Estimates for ideal, clean interfaces

CoSi2 (111) on MgCl2 (0001); ML-estimated r2SCAN+rVV10 (remark: this method failed a lab check: work of separation); ideal work of separation (W_sep): 0.3 J/m²
AlSb (110) on Ba2PbO4 (001); ML-estimated r2SCAN+rVV10; ideal work of separation (W_sep): 1.3 J/m²
tetragonal MoO2 (001) on Cu3Au (100); ML-estimated r2SCAN+rVV10; ideal work of separation (W_sep): 1.8 J/m²
PbS (100) on ZnIn2Te4 (001); ML-estimated r2SCAN+rVV10; ideal work of separation (W_sep): 0.6 J/m²